| Compound | Symmetry | Case | Method | Remark | Result |
|---|---|---|---|---|---|
| amorphous Fe69Co11P9W11 | - | - | ML-DFT-r2SCAN | a learned potential made the glass | ΔE_form 0.1 eV per atom |
| monoclinic Ba3Ni4Te4Pd4 | P2_1/m | - | ML-DFT-r2SCAN | - | intraband plasma frequency 2.1 eV |
| MoSe2 monolayer supported on Ni(100) | - | - | ML-r2SCAN+rVV10 | - | unrelaxed work of separation W_sep 1.4 J m-2 |
| triclinic Ac2Al5IrO12 | P-1 | (1 0 0) facet | ML-DFT-r2SCAN | - | ionization potential (IP) 3.9 eV |
| monoclinic Mg2ZnSeS2 | P2_1 | - | ML-r2SCAN+rVV10 | - | hole eff. mass 1.4 m₀ |
| tetragonal BaScS2F | P4/mmm | - | ML-DFT-r2SCAN | - | high-frequency dielectric constant ε∞ 5.3 |
| LaRu2 on a Ge(111) substrate | - | - | ML-DFT-r2SCAN | - | interfacial energy γ -1.3 J m-2 |
| orthorhombic MoO3 | Pnma | Fe_Mo | ML-DFT-HSE06 | further charges may be stable | (0/-1) thermodynamic transition level above the valence band edge 1.6 eV |
| tetragonal Rb6Cd3Pt2PbBr18 | P4/mmm | - | ML-r2SCAN+rVV10 | - | incompressibility 26 GPa |
| cubic OsMg | Pm-3m | - | ML-DFT-r2SCAN | - | incompressibility 163 GPa |
| monoclinic Cu3MoO4 | P2/m | - | ML-r2SCAN+U | without LO-TO splitting | top zone-centre optical mode 766 cm-1 |
| amorphous As65La28Cr7 oxide | - | - | ML-DFT-HSE06 | a learned potential made the glass | predicted energy gap including band tails 4.7 eV |